Estimated by a model fitted to DFT

Formula, Theory, Remark, Work of separation [J/m²]
β′-TaRu (101)/trigonal CdAs2O6 (10-11) junction, ML-r2SCAN+rVV10, this method failed a lab check: work of separation, 3.4
R-3m PtCoO2(0001) on P63mc Ru7B3(10-10), ML-r2SCAN+rVV10, -, 5.4
anti-ThCr2Si2-type La2BiO2 (101)/fluorite CaF2 (110) junction, ML-r2SCAN+rVV10, this method failed a lab check: work of separation, 1
R-3 ZnSnF6(01-12) on I4/mmm Ba2PbO4(110), ML-r2SCAN+rVV10, -, 1
orthorhombic Sb2Se3 (101)/cubic AlAs (110) junction, ML-r2SCAN+rVV10, -, 0.8
Im-3m Nb(110) on Fm-3m PbSe(100), ML-r2SCAN+rVV10, this method failed a lab check: work of separation, 2.4
tetragonal Sn (110)/rhombohedral Al4C3 (0001) junction, ML-r2SCAN+rVV10, this method failed a lab check: work of separation, 0.6
tetragonal Cr5B3 (101)/tetragonal Ga2AsP (100) [zincblende (110)] junction, ML-r2SCAN+rVV10, this method failed a lab check: work of separation, 2.9
sulvanite-type Cu3TaTe4 (100)/tetragonal BaTiO3 (100) junction, ML-r2SCAN+rVV10, -, 0.8
P21/m HfTe3(001) on I4/mmm Pt2Si(112), ML-r2SCAN+rVV10, -, 0.9
marcasite-type NiSb2 (010)/hexagonal MoSe2 (0001) junction, ML-r2SCAN+rVV10, this method failed a lab check: work of separation, 0.3
tetragonal YSi2 (001)/tetragonal BaWO4 (001) junction, ML-r2SCAN+rVV10, this method failed a lab check: work of separation, 0.6